Learned estimates of DFT results for real and hypothetical materials.

ML-r²SCAN+U run on BaW4O8(AsO4)2 (I-42m), T = 300 K finished: isotopically pure κph = 1.88 W/m-K
ML-r²SCAN+rVV10 run on Ga0.11Ge0.05Te0.84 glass (remark: a learned potential made the glass) finished: energy of formation ΔEf = 0.00 eV per atom
ML-r²SCAN+rVV10 run on P63mc CdBr2(0001) [4H polytype] on P-4m2 Ga2AsP(100) [zincblende (110)] (remark: this method failed a lab check) finished: work of separation = 0.19 J/m²
ML-r2SCAN run on Cr3In15Ru2O30 (C2) finished: electron effective mass = 2.24 m_e
ML-HSE06 run on Mg3Ta2O8 (R-3m) finished: enthalpy of formation = -2.85 eV per atom
ML-r²SCAN+rVV10 run on P4/nmm LaSF(001) on a F-43m InAs(110) substrate (remark: this method failed a lab check) finished: work of separation = 0.49 J/m²
ML-r²SCAN with HSE06 band edges run on PdSn3 contact to ZnS(001) (remark: this method failed a lab check) finished: electron injection barrier = 1.48 eV
ML-r²SCAN+rVV10 run on LiAsF6 (R-3) finished: electron effective mass = 1.03 m_e
ML-r2SCAN run on Co4Ge (I4/m) finished: resistivity ρ at 300 K = 12.3 micro-ohm cm
ML-r²SCAN with HSE06 band edges run on IrTe2 contact to SiGe(001) (remark: this method failed a lab check) finished: electron injection barrier = 0.76 eV
ML-r²SCAN+rVV10 run on Cu(111) on Ti2N(111) (remark: this method failed a lab check) finished: work of separation = 2.79 J/m²
ML-r2SCAN run on Sm2Cu(SO4)2(PoO3)2 (P-1) finished: bulk modulus B = 66 GPa